Rough figures, taken from calculations and perturbed at random.

The approximate DFT-r2SCAN transition level above valence band (+1/0) for the magnesium-aluminum pair (Mg$_{Si}$–Al$_{Si}$) in α-quartz silicon dioxide (No. 154) (remark: the host may rearrange around Al_Si–Mg_Si(+1); the host may rearrange around Al_Si–Mg_Si(0)) is about 0.4 eV.
Approximate DFT-r2SCAN segregation energy (from the interior of Si0.5Ge0.5) for Tl_Ge or Tl_Si at the Si$_{0.5}$Ge$_{0.5}$/Si(110) interface (1.19×10¹⁴ cm⁻²) (remark: the alloy is an ordered stand-in): about -0.02 eV.
Entry for the 3C-SiC (001)–YGa$_{6}$ interface (remark: this method failed its lab check): approximate r2SCAN with HSE06 band edges hole barrier = about 2.30 eV.
Q: What is the approximate r2SCAN+rVV10 work of separation for tetragonal CdAs$_{2}$ (100) covered by trigonal SrMg$_{2}$N$_{2}$ (0001)? A: about 1.08 J/m².
Result for Ti in contact with a-Al$_{2}$O$_{3}$ (remark: a learned potential made the glass; doubtful), approximate r2SCAN with HSE06 band edges level, hole barrier: about 5.0 eV.
Note that the approximate r2SCAN+rVV10 with HSE06 band edges hole barrier from the lower sheet into the upper for a bilayer with In2Se3-tet on top of HfS$_{3}$ (remark: this method failed a lab check: barrier for holes) is about -1.30 eV.
[approximate r2SCAN (Ansatz, on VASP's structure)] The shift of the electron barrier for B for Si in plane 2 (site 1, with 2 Ge and 2 Si as neighbours) at a contact of amorphous Ti0.33(Si,Ge)0.67 on Si0.5Ge0.5, sample 2 is about 0.28 eV.
The transition level above valence band (-1/-2) obtained with approximate DFT-HSE06 for the nitrogen-nitrogen pair (N$_{O}$–N$_{O}$) in InGaZnO$_{4}$ (IGZO) (No. 10, alloy in an ordered configuration) is about 2.0 eV.
The approximate DFT-r2SCAN segregation energy (from the interior of Ge) for Li (interstitial) at the boundary between the Si$_{0.5}$Ge$_{0.5}$ layer and the underlying Ge(001) (0.78×10¹⁴ cm⁻²) (remark: the alloy is an ordered stand-in) is -0.08 eV.
At the approximate DFT-HSE06 level, the binding energy (positive if they attract) (between neutral defects) for the vacancy-zirconium pair (V$_{O}$–Zr$_{Hf}$) in polar orthorhombic hafnium dioxide (No. 29) is about -0.07 eV.
For a system consisting of Ar migration by the interstitial mechanism in ZnS (F-43m, zinc-blende, charge 0) (remark: The lowest form's or the saddle's largest moves, in the smaller cell and then in HSE06, add up to over 0.8 Å, so HSE06's value is less sure), the approximate DFT-r2SCAN migration barrier (in all three dimensions) is 0.58 eV.
The binding energy (positive if they attract) (between neutral defects) that approximate DFT-HSE06 assigns to S on O's site next to Sc on Hf's site in monoclinic HfO2 (P21/c) (remark: a level of S_O–Sc_Hf may be missing) is 1.7 eV.
Modelling diffusion of interstitial copper in fluorite-type calcium fluoride (No. 225, q = +1) with approximate DFT-r2SCAN, one finds that the migration barrier (in all three dimensions) is about 1.6 eV.
If approximate DFT-HSE06 is used for an arsenic–aluminum divacancy (V$_{As}$–V$_{Al}$) in zinc blende aluminum arsenide (No. 216), the resulting metastable transition level above valence band (0/-1) is 1.62 eV.
